Approximate values from a learned model for known or invented materials (not calculations).

At the ML-r²SCAN+rVV10 level, Im-3m Mo(110) on F-43m ZnS(110), fit 2 shows a shortest distance across the interface of 2.44 angstrom.
According to ML-r²SCAN+rVV10, F-43m ZnS(110) on Pa-3 RuSe2(100) has a shortest distance across the interface of 2.46 angstrom.
At the ML-r²SCAN+rVV10 level, PtIn2(111) on BaH2(100) shows a shortest distance across the interface of 1.85 angstrom.
According to ML-r²SCAN+rVV10, ScNiSb(100) on SnF3(100) has a shortest distance across the interface of 1.94 angstrom.
According to ML-r²SCAN+rVV10, bcc W(100) on SnO2(100), lattice match 2 has a shortest distance across the interface of 1.92 angstrom.
According to ML-r²SCAN+rVV10, P42/mnm TaO2(110) on P63/mmc Ta4AlC3(0001) has a shortest distance across the interface of 2.04 angstrom.
At the ML-r²SCAN+rVV10 level, BaNiF6(11-20) on BaMgF4(010) shows a shortest distance across the interface of 2.47 angstrom.
At the ML-r²SCAN+rVV10 level, ZrH2(101) on ZnPtF6(11-20), lattice match 2 shows a shortest distance across the interface of 1.90 angstrom.
At the ML-r²SCAN+rVV10 level, TiSe2(0001) on AlSb(111)A, lattice match 4 shows a shortest distance across the interface of 2.49 angstrom.
At the ML-r²SCAN+rVV10 level, Fm-3m Pt(100) on P63/mmc La(0001) shows a shortest distance across the interface of 2.66 angstrom.
According to ML-r²SCAN+rVV10, Fd-3m MgAl2O4(100) on R-3m TlBiS2(0001) has a shortest distance across the interface of 2.50 angstrom.
According to ML-r²SCAN+rVV10, Cd(10-10) on RbTbSe2(0001) has a shortest distance across the interface of 3.69 angstrom.
According to ML-r²SCAN+rVV10, PbTe(100) on Te2O5(001) has a shortest distance across the interface of 2.39 angstrom.
At the ML-r²SCAN+rVV10 level, ScRh3(100) on SnO2(100) shows a shortest distance across the interface of 2.00 angstrom.
According to ML-r²SCAN+rVV10, P42/nmc Zn3P2(001) on Fm-3m NiO(100) has a shortest distance across the interface of 1.99 angstrom.
According to ML-r²SCAN+rVV10, BeO(11-20) on SiB3(110) has a shortest distance across the interface of 1.52 angstrom.
At the ML-r²SCAN+rVV10 level, GdVO4(110) on CdTe(111)B, lattice match 2 shows a shortest distance across the interface of 2.29 angstrom.
At the ML-r²SCAN+rVV10 level, KPrO2(10-14) on tetragonal BaTiO3(110), lattice match 2 shows a shortest distance across the interface of 2.19 angstrom.
According to ML-r²SCAN+rVV10, BaSnF6(10-10) on Sm2O2Te(103) has a shortest distance across the interface of 2.32 angstrom.
At the ML-r²SCAN+rVV10 level, Ag2ZnSnS4(001) on Ni3S2(10-11), lattice match 3 shows a shortest distance across the interface of 2.35 angstrom.
At the ML-r²SCAN+rVV10 level, R32 Ni3Se2(10-11) on F-43m ZnTe(100) shows a shortest distance across the interface of 2.45 angstrom.
At the ML-r²SCAN+rVV10 level, ferroelectric orthorhombic HfO2(100) on BaTe3(100) shows a shortest distance across the interface of 2.59 angstrom.
At the ML-r²SCAN+rVV10 level, ZrIr3(100) on ZnSiO3(100) shows a shortest distance across the interface of 2.19 angstrom.
At the ML-r²SCAN+rVV10 level, Li(100) on Ru(10-10) shows a shortest distance across the interface of 2.50 angstrom.